Predictions of a model fitted to DFT for possibly hypothetical materials (not calculations).

According to ML-DFT-r2SCAN, the (121) face of cadmium(II) chloride (Pbca) has an E_vac − E_VBM of 7.87 eV. At the ML-r²SCAN+rVV10 level, the (11-20) surface of Pr(OH)3 (P63/m) (remark: 4f levels left out) shows an E_vac − E_VBM of 5.85 eV. According to ML-r²SCAN+rVV10, the (001) surface of Al9As7Te3 (Immm) has an E_vac − E_VBM of 5.23 eV. According to ML-DFT-r2SCAN, the (130) face of AlO4RbTi (Cm) has an E_vac − E_VBM of 5.62 eV. According to ML-r²SCAN+rVV10, the (001) face of As2SnSr (C2/c) has an E_vac − E_VBM of 4.35 eV. At the ML-DFT-r2SCAN level, the (10-14) face of strontium hafnate (R-3c) shows an E_vac − E_VBM of 6.01 eV. At the ML-r²SCAN+rVV10 level, the (110) face of barium zinc tungstate (Fm-3m) shows an E_vac − E_VBM of 5.86 eV. At the ML-DFT-r2SCAN level, the (010) face of CsO8PZnZr2 (P2_1/m) shows an E_vac − E_VBM of 5.10 eV. At the ML-DFT-r2SCAN level, the (112) face of GaNdO4Sr (I4mm) (remark: 4f levels left out) shows an E_vac − E_VBM of 5.33 eV. At the ML-DFT-r2SCAN level, the (001) face of calcium zirconium oxide (P2_1/c) shows an E_vac − E_VBM of 5.67 eV. At the ML-DFT-r2SCAN level, the (01-2) surface of NdMg2BN3H (P-1) (remark: 4f levels left out) shows an E_vac − E_VBM of 3.99 eV. At the ML-r²SCAN+rVV10 level, the (001) face of Bi2O4Sr (P2_1/m) shows an E_vac − E_VBM of 4.77 eV.